Calculated results with some random noise added

* monoclinic HfO2 (P21/c), nearest-neighbor pair of tungsten at a hafnium site and lutetium substituting for hafnium: approximate HSE06 transition level above valence band (+1/0) 2.86 eV